* SbAsSe3 [Pnma]: ML-r2SCAN+rVV10 predicted direct gap E_g,dir with spin-orbit coupling included 0.72 eV
* Rb3Sr2PaO6 [C2/m]: ML-DFT (r2SCAN) predicted direct gap E_g,dir with spin-orbit coupling included 3.60 eV